Machine-learning estimates, not calculations

| Compound | Theory | Remark | Result |
|---|---|---|---|
| Fm-3m LaN (100) with a Cmc2_1 Ca3Ti2O7 (100) overlayer | surrogate r2SCAN+rVV10 | - | separation work 1.9 J/m2 |
| Sn (100) on Li2O (110) | surrogate r2SCAN+rVV10 | this method failed a lab check: a work of adhesion's change between two substrates | ideal work of separation (W_sep) 0.7 J/m2 |
| Pnma Pd3B(001) on Pm-3m TbMg(100) | surrogate r2SCAN+rVV10 | - | separation work 3.5 J/m2 |
| Nb (110) on SrO (110) | surrogate r2SCAN+rVV10 | this method failed a lab check: a work of adhesion's change between two substrates | ideal work of separation (W_sep) 2 J/m2 |
| Co (0001) on LiTaO3 (10−10) | surrogate r2SCAN+rVV10 | this method failed a lab check: a work of adhesion's change between two substrates | ideal work of separation (W_sep) 1.4 J/m2 |
| Pm-3m LaPd3 (111) with a Cmcm YGe (010) overlayer | surrogate r2SCAN+rVV10 | - | separation work 2.2 J/m2 |
| P6/mmm LaGa2(10-11) on Fm-3m Fe3Si(100) | surrogate r2SCAN+rVV10 | - | separation work 2.8 J/m2 |
| I-42d CuAlSe2 (101) with a Fd-3m LaMg2 (111) overlayer | surrogate r2SCAN+rVV10 | this method failed a lab check: work of separation | separation work 1.6 J/m2 |
| I4/mmm ZrAl3 (001) with a Fm-3m Pt (100) overlayer | surrogate r2SCAN+rVV10 | - | separation work 6.6 J/m2 |
| Cmce LaOS(201) on Fm-3m GeTe(100) | surrogate r2SCAN+rVV10 | - | separation work 0.8 J/m2 |
| Fm-3m HfO2 (111) with a Cmcm CaSO4 (100) overlayer | surrogate r2SCAN+rVV10 | - | separation work 0.9 J/m2 |
| Fd-3m C (111) with a P-3m1 BaMg2P2 (10-11) overlayer | surrogate r2SCAN+rVV10 | - | separation work 1.5 J/m2 |
| Cmcm BaZnOS (010) with an Amm2 BaTiO3 (100) overlayer | surrogate r2SCAN+rVV10 | - | separation work 0.6 J/m2 |
| Fm-3m K2PtCl6 (100) with a Fm-3m Pd (110) overlayer | surrogate r2SCAN+rVV10 | this method failed a lab check: work of separation | separation work 0.6 J/m2 |
| R3m RbIO3 (11-20) with an I-42m Cu2ZnGeS4 (110) overlayer | surrogate r2SCAN+rVV10 | - | separation work 0.5 J/m2 |
| Pnma TiSi (210) with a R-3m LiPb (10-11) overlayer | surrogate r2SCAN+rVV10 | - | separation work 1.3 J/m2 |